formula, space group, case, method, heat-capacity-weighted relative anharmonic linewidth (% of phonon frequency)
MnGaSn(PO₄)₃, "R3c, no. 161", calculated at 300 K, ML-r²SCAN+U, 3.24
MgZnW₂N₄, "P3̄m1, no. 164", calculated at 300 K, ML-r2SCAN, 0.89
Ga₃CrO₆, "R3̄, no. 148", calculated at 300 K, ML-r²SCAN+U, 1.62
Ba3Al2N4, P212121, at 300 K, ML-r2SCAN, 2.17
Gd₄Y₃Si₃B₃Te₄O₂₉, "Cm, no. 8", calculated at 300 K, ML-r2SCAN, 2.11
ordered Zn₀.₂Hg₀.₈S, "R3m, no. 160", calculated at 300 K, ML-r²SCAN+rVV10, 7.22
NaCaNbO₄, "Cmcm, no. 63", calculated at 300 K, ML-r²SCAN+U, 5.20
Zn2TmRh3O8, R-3m, at 300 K, ML-r²SCAN+U, 0.80
SbCdO₂F, "P4mm, no. 99", calculated at 300 K, ML-r²SCAN+rVV10, 4.76
MgCaZn₂O₄, "I4̄2m, no. 121", calculated at 300 K, ML-r2SCAN, 1.39
Cu2ZnIn2S5, Cm, at 300 K, ML-r2SCAN, 2.16
RbSrNbS₄, "P1, no. 1", calculated at 300 K, ML-r²SCAN+rVV10, 5.56
BaIn₂GeS₆, "P1, no. 1", calculated at 300 K, ML-r2SCAN, 3.71
BiIn₂GaS₆, "P2₁/m, no. 11", calculated at 300 K, ML-r²SCAN+rVV10, 2.40
KBeAs, P4/nmm, at 300 K, ML-r²SCAN+rVV10, 1.32
Ge₃ZrO₈, "I4̄2m, no. 121", calculated at 300 K, ML-r2SCAN, 1.45
CaScO(BO3), Pnma, at 300 K, ML-r2SCAN, 3.13
Na₄Rh₃Ge₃O₁₂I, "P4̄3n, no. 218", calculated at 300 K, ML-r2SCAN, 2.07
LiCdGaSe₃, "Cm, no. 8", calculated at 300 K, ML-r2SCAN, 1.45
Sr₅Bi₂O₁₀, "Cc, no. 9", calculated at 300 K, ML-r2SCAN, 4.52
Ni2(GaO3)(OH), P21, at 300 K, ML-r2SCAN, 1.55
Ni₂Se₃O₈, "C2/c, no. 15", calculated at 300 K, ML-r²SCAN+U, 2.21
PPbTeO₆, "C2/c, no. 15", calculated at 300 K, ML-r2SCAN, 2.68
Al₃PO₃, "C2/m, no. 12", calculated at 300 K, ML-r2SCAN, 1.95
La₅Y₆Bi₉S₁₂O₁₈, "Cm, no. 8", calculated at 300 K, ML-r²SCAN+rVV10, 3.93
Ba6Dy3Po2Cl23, P63/m, at 300 K, ML-r²SCAN+rVV10, 4.42
LaTb3Se6, P21/m, at 300 K, ML-r²SCAN+rVV10, 1.40
Zn₃BeS₄, "P4̄3m, no. 215", calculated at 300 K, ML-r2SCAN, 0.98
Co₄V₂O₉, "P3̄c1, no. 165", calculated at 300 K, ML-r²SCAN+U, 3.13
Ba₂LaSbO₆, "Fm3̄m, no. 225", calculated at 300 K, ML-r2SCAN, 4.65
Sr₂PrVO₆, "P1, no. 1", calculated at 300 K, ML-r2SCAN, 5.09
CaBr2·H2O, Pnma, at 300 K, ML-r²SCAN+rVV10, 7.17